Estimates, from a fitted model

For each compound: ML-estimated melting point [kelvin]; ML-estimated shear modulus [GPa]; ML-estimated room-temperature thermal conductivity [W/(m K)]; ML-estimated formation enthalpy [eV/atom]; ML-estimated bulk modulus [GPa]
SrNd2CdTe5, 1431 20.5 0.72 -1.5 39
Zr6Pt7Sb16 [No. 225], 1457 35.9 4.34 -0.73 110
Tb26Co9Rh8, 1127 22.8 1.03 -0.46 69
Ba0.46Sr0.54F2, 1540 28.9 3.54 -4.2 61
CrF6 (chromium(VI) fluoride), 259 7.7 1.57 -2.0 11
Ta3Si2, 2837 129 20.0 -0.57 230
Li2Sm2Ta3O10, 1905 68 5.3 -3.2 140
MnGa4Se7, 1247 20.6 1.82 -0.78 43
Li2ZnF4, 945 28.4 2.85 -3.0 62
TeI2 (tellurium(II) iodide) [No. 12], 552 7.6 0.90 -0.09 14
Al2ZnTe3S, 1350 23.1 2.54 -0.77 41
Eu2CCl2 [No. 166], 1211 16.8 2.04 -1.7 30
K4NdZnBr9, 816 7.6 0.409 -1.9 16
Au2Co, 1314 42.7 51 0.09 170
K3AgBiSbSe5, 927 13.8 0.422 -0.74 28
Zr6Ga2Rh [P-62m], 1743 50.1 10.4 -0.57 110
MnHg6O8, 957 21.3 1.65 -0.72 90
YTe3Br3Cl12, 517 6.2 0.473 -1.0 12
NaPS3, 683 8.6 1.56 -0.71 17
Ho11Ga10, 1584 44.4 10.3 -0.70 72
Mn2O, 1634 63 9.9 -1.2 120
Ba4SnS5, 1697 24.2 0.88 -2.0 44
Ta3VPd9, 1816 85 24.3 -0.36 210
Cs3CeI6, 915 5.2 0.481 -1.8 11
Zr0.08Nb0.92B1.92, 3304 218 83 -0.78 290
Zr5As3S, 2279 69 6.5 -1.4 140
Na3NdCl6, 846 10.6 0.99 -2.3 22
RbTl2, 682 7.3 6.8 -0.16 18
Nb0.765Si0.5B1.5, 2465 174 37.6 -0.62 230
Co8Cu [No. 139], 1584 77 97 0.01 180
Na8CeO6, 1287 34.9 3.56 -2.0 58
MoN2 (molybdenum dinitride), 1893 186 56 -0.25 330